A fitted model's guesses for known or invented materials:

[ML-r2SCAN meta-GGA] tetragonal Ta3RuPd2 [#99]: magnetization = 0.036 T
[ML-r2SCAN+U] trigonal BeNiO2 [#156]: magnetization = 0.005 T